Estimates, from a fitted model

Columns: ML-estimated ionisation energy [eV]; ML-estimated energy gap [eV]; ML-estimated enthalpy of formation ΔH_f [eV/atom]; ML-estimated bulk modulus K [gigapascals]
LaNa3Sb2: 3.6 0.76 -0.78 33.1
Mg2CaP2: 4.6 2.1 -1.1 58
Ga0.97Si0.03P: 5.9 2.2 -0.51 87
MnMgH4S5: 6.4 3.1 -0.65 26.8
Na2CeP2: 3.4 1.0 -1.0 43.3
Zn0.9Sn1.1N2: 5.9 1.3 -0.13 135
In2P4Sr3: 4.3 1.4 -1.0 51
H6WCNF3 [Pc]: 6.3 3.7 -0.9 21.6